Compound & Symmetry & Case & Functional & Remark & Result \\
\hline
amorphous In77Si15Sn8 oxide & - & - & ML-r2SCAN+rVV10 & a learned potential made the glass & ρ 6.23 g/cm³ \\
monoclinic titania (TiO$_2$) & C2 & (101) face, from the bulk band edges & ML-HSE & - & ionisation energy 8.63 eV \\
orthorhombic RbTbBeTe$_3$ & Cmcm & at 300 K & ML-r2SCAN+rVV10 & - & k$_L$ (no isotope scattering) 1.12 W m-1 K-1 \\
amorphous Hf94Cr6 oxide & - & - & ML-r2SCAN+rVV10 & a learned potential made the glass & elastic modulus 147 GPa \\
monoclinic CsFe$_2$PtBr$_8$ & Cm & - & ML-r2SCAN+U+rVV10 & - & E$_{form}$ -0.79 eV per atom \\
monoclinic Sr$_2$CrWO$_6$ & P2$_1$/c & Cr_W–W_Cr double antisite, charge: 0 & ML-r2SCAN+U & - & antisite pair formation energy (nearby sites) 1.07 eV \\
tetragonal AlInAs$_2$(112) [zincblende (110)] covered by hexagonal YGa$_2$(0001) & - & - & ML-r2SCAN+rVV10 with HSE06 band edges & this method failed a lab check & electron injection barrier 0.53 eV \\
hexagonal Tb$_3$CuSnS$_7$ & P6$_3$ & Mg$_{Tb}$ & ML-HSE & further charges may be stable; 4f levels left out & acceptor ionization energy (0/−1) 0.53 eV \\
Y4HfN4 & I4/m & - & ML-GGA-PBEsol & - & modulus of rigidity (G) 100 GPa \\
melt-quenched amorphous Si$_{0.54}$Y$_{0.27}$Sr$_{0.19}$O$_{1.552}$N$_{0.082}$ & - & - & an ML model of a learned potential & - & ρ 3.62 g/cm³ \\
In$_{0.0625}$Ga$_{0.9375}$As–In$_{0.1875}$Ga$_{0.8125}$As heterointerface grown on GaAs(001) & - & - & ML-HSE06 + SOC & this method failed a lab check & ΔE$_v$ (In$_{0.0625}$Ga$_{0.9375}$As relative to In$_{0.1875}$Ga$_{0.8125}$As) -0.06 eV \\
W3Bi on amorphous Al2O3 & - & - & ML-r²SCAN & a learned potential made the glass & unrelaxed work of adhesion 0.25 J/m² \\
monoclinic Ni$_3$Cr$_3$Te$_2$O$_{16}$ & Cm & - & ML-r2SCAN+U & - & bulk modulus 114 GPa \\
monoclinic Y$_2$Sn$_3$Zn$_2$ & C2/m & - & ML-r²SCAN & - & predicted VBM–CBM gap 0.00 eV \\
orthorhombic TlCuO$_2$ & Cmcm & - & ML-HSE & - & clamped-ion dielectric permittivity ε(∞) 5.89 \\
Ca8CuGa2 & C2/m & neutral Cu vacancy, Cu-rich & ML-r²SCAN & - & defect formation enthalpy ΔH$_f$ 0.72 eV \\
tetragonal La$_2$Ir$_4$Ge$_3$Sb(100) surface & P$\bar{4}$m2 & - & ML-RPBE & - & E$_{ads}$(N) from RPBE -0.19 eV \\
In$_{0.375}$Al$_{0.625}$P–Hg$_{0.3125}$Zn$_{0.6875}$Se heterointerface grown on GaAs(001) & - & - & ML-HSE06 + SOC & this method failed a lab check & ΔE$_c$ (Hg$_{0.3125}$Zn$_{0.6875}$Se relative to In$_{0.375}$Al$_{0.625}$P) -0.68 eV \\
cubic LiIn$_5$S$_8$ & F$\bar{4}$3m & temperature: 300 & ML-r²SCAN & - & isotropic average of the lattice thermal conductivity tensor at 300 K without isotopic disorder (phonon Boltzmann equation, r2SCAN meta-GGA) 4.0 W m-1 K-1 \\
tetragonal ordered Ba$_{0.8}$Ca$_{0.2}$O & I4/m & - & ML-PBE0 & - & predicted VBM–CBM gap 4.22 eV \\
NaTaWN4 & C2221 & (021) surface & ML-r²SCAN & - & ionisation energy 5.13 eV \\
cubic ZnGa$_2$O$_4$(111)/cubic SrTiO$_3$(100) stack & - & - & ML-r2SCAN+rVV10 & this method failed a lab check & work of separation per unit area 2.26 J/m² \\
Ba8In & I4/mmm & - & ML-r²SCAN & - & ω$_p$ 1.58 eV \\
VPd12Al3 & P4/mmm & - & ML-r²SCAN & - & E$_{form}$ -0.53 eV per atom \\